Wherever a method is named below, the value is a machine-learned estimate of what it would give, not a calculation or measurement. Some random noise has been added.

Entry for Ba(110) on B-ended aluminium diboride-type VB2(0001) with S at an areal density of 5.0 nm^-2 where the two meet (remark: not checked against measurements): ML-r2SCAN film-substrate work of separation (including relaxation, with the impurity remaining on the surface where it is more stable) = 2.1 J/m2.
Modelling Sb(0001)/fluorite-type CoSi2(110) with S impurities at 1.3e15 cm⁻² between film and substrate (remark: not checked against measurements) with ML-r2SCAN, one finds that the relaxed adhesion energy (work per area to split the interface, minimized over which surface keeps the impurity) is 0.1 J/m2.
In ML-r2SCAN, the relaxed work of separation (impurity left on the energetically preferred surface) associated with Ag(111) on ZrO2(111) (baddeleyite structure) with N at an areal density of 8.1 nm^-2 where the two meet (remark: not checked against measurements) is 0.2 J/m².
The ML-r2SCAN value of the work of separation after relaxation for W(110) on rock salt-type HfN(110) with H at an areal density of 12.7 nm^-2 where the two meet (remark: not checked against measurements) is 2.5 J/m2.
In the ML-r2SCAN+rVV10 description of an interface holding 1.1e15 atoms/cm² of B between TiAl(101) and CrB-type TaB(111) (remark: this method has passed no lab check, and failed one on pairs that react), the relaxed work of separation is 4.3 J/m2.
Evaluating the work of separation for the Ag(001)/Sc2O3(110) (bixbyite structure) interface after the addition of a sheet density of 1.1e15 F atoms per cm² (remark: not checked against measurements) with ML-r2SCAN gives about 1.2 J/m2.
For reference, the ML-r2SCAN+rVV10 relaxed adhesion energy (work per area to split the interface, minimized over which surface keeps the impurity) for VB(111) (CrB structure) covered first with a sheet density of 4.6e14 Ti atoms per cm² and then with In(101) (remark: this method has passed no lab check, and failed one on pairs that react) is 2.7 J/m2.
The ML-r2SCAN+rVV10 relaxed interfacial work of separation for the Rh(001)/ZnGa2O4(001) (spinel structure) stack with 8.7e14 P atoms per square centimetre between the layers (remark: this method failed a lab check: a work of adhesion's change between two substrates) is 1.2 J/m2.
At the ML-r2SCAN+rVV10 level, the work of separation (relaxed separated slabs minus the joined interface, per unit area, with the impurity on its preferred side) for the TiN(001)/La-ended La2SiO5(010) (X1 oxyorthosilicate structure) interface with an amount of C equivalent to 0.62 ML (remark: this method failed a lab check: a work of adhesion's change between two substrates) is about 0.43 J/m2.
For the relaxed separation energy per unit area of the interface between Os(0001) and PdCoO2(01-12) (delafossite structure) containing 5.8e14 atoms/cm² of Mn (remark: not checked against measurements), ML-r2SCAN yields 1.88 J/m².
For a system consisting of the Rh(111)/Hf-ended orthorhombic perovskite-type SrHfO3(101) boundary decorated with 8.3 atoms/nm² of F (remark: this method failed a lab check: a work of adhesion's change between two substrates), the ML-r2SCAN+rVV10 relaxed work of separation (cost per unit area of detaching the film, with the impurity on the more favourable face) is 1.86 J/m2.
